Ba2SbCl (Fd-3m)
functional: ML-r²SCAN+rVV10
G-modulus: 13.3 GPa

La3CrWO6S3 (C2)
functional: ML-HSE06
estimated band gap Eg: 2.61 eV

Ni3B (Cmcm)
functional: ML-HSE06
estimated band gap Eg: 0.00 eV

CaGd3YZrO9 (R3)
functional: ML-HSE06
ε∞: 3.77

C2/c Pd5B2(100) on F-43m SiC(110)
functional: ML-r²SCAN+rVV10 with HSE06 band edges
remark: this method failed a lab check
electron injection barrier: 0.70 eV

Cs3Y2Br9 (R-3c), (10-10) surface
functional: ML-r²SCAN+rVV10
γ_surf: 0.18 J/m^2

Li13LaSi4B12 (Pca21)
functional: ML-r2SCAN
G-modulus: 61 GPa

CaEu3Ge2Br12 (C2/m)
functional: ML-r²SCAN+rVV10
hole effective mass: 45 mₑ

Sc2NiTi16 (R3m)
functional: ML-r2SCAN
Drude plasma frequency: 1.53 eV

Ga3Au2Zn9 (Immm)
functional: ML-r2SCAN
estimated band gap Eg: 0.00 eV

Mo3Sb6As (I4/mmm), (1 1 2) surface
functional: ML-r²SCAN+rVV10
electron work function: 4.55 eV

LiAg2 (P6/mmm)
functional: ML-r2SCAN
bulk modulus B: 64 GPa

Ca2MgIr3Ge4 (P-3m1)
functional: ML-r2SCAN
E_f: -0.60 eV per atom

TaGe2/GaSb(100)
functional: ML-r²SCAN with HSE06 band edges
remark: this method failed a lab check
electron injection barrier: 0.40 eV

amorphous Si51Mg49 oxynitride with 55% N
functional: ML-r²SCAN+rVV10
remark: a learned potential made the glass
per-atom formation energy: -1.94 eV per atom

Sr3MgOs2O9 (P-3m1)
functional: ML-HSE06
ε∞: 5.18

CaAlGe (P-6m2)
functional: ML-r2SCAN
Drude plasma frequency: 4.17 eV

K16CoCu4Sn36Ir3 (I-4)
functional: ML-r²SCAN+rVV10
CBM effective mass: 1.13 mₑ

amorphous Al58Hf22Si20 oxynitride with 33% N
functional: ML-r²SCAN+rVV10
remark: a learned potential made the glass
modulus of elasticity: 164 GPa

Ag2O3(010) (Fdd2) on GdNbO4(110) (C2/c)
functional: ML-r²SCAN+rVV10 with HSE06 band edges
remark: 4f levels left out
valence-band offset (Ag2O3 minus GdNbO4): -0.04 eV

Er2Ag4TePbSe5 (P21/c), Ni on Er's site, in the growth that favours it most
functional: ML-r²SCAN+rVV10 with HSE06 band edges
remark: further charges may be stable
midgap formation energy: 0.59 eV

Ba6La7NO19 (P1)
functional: ML-r²SCAN+U and PBEsol+U
static dielectric constant κ: 29.8

Pd4AgAu3 (P2/m), neutral Ag vacancy, Ag-rich
functional: ML-r2SCAN
defect formation energy: 1.23 eV

melt-quenched amorphous Ta0.51Pb0.26La0.23O1.88
functional: ML-r2SCAN
remark: a learned potential made the glass
dielectric constant κ (static): 21.1

Ca0.5Pb0.5Zr0.5Hf0.5O3/LaGa0.25Y0.75O3 on PbHfO3(001)
functional: an ML model of a dielectric-dependent hybrid+SOC
remark: this method failed a lab check
valence-band offset (Ca0.5Pb0.5Zr0.5Hf0.5O3 minus LaGa0.25Y0.75O3): 0.93 eV

BeZnS2 (Pna21)
functional: ML-r²SCANh
static dielectric constant κ: 7.7

La2SiP2O2 (Ibam), (1 0 1) surface
functional: ML-r2SCAN
γ_surf: 0.75 J/m^2

BeBAl2SiN5 (Cc), (0 1 0) surface
functional: ML-r2SCAN
valence band maximum below the vacuum level: 5.50 eV

Pt (Fm-3m), isolated Rh impurity
functional: ML-r2SCAN
solution enthalpy referenced to the pure solute element: -0.20 eV

CaRh on amorphous ZrO2
functional: ML-r2SCAN
remark: a learned potential made the glass; this method failed a lab check
effective workfunction Φ_eff: 3.59 eV

ZrIn3Se4 (Cm), (0 1 0) surface
functional: ML-r²SCAN+rVV10
electron work function: 4.38 eV

ordered Ta0.25Nb0.75C (R-3m), (01-15) surface
functional: ML-r²SCAN+D4
electron work function: 3.67 eV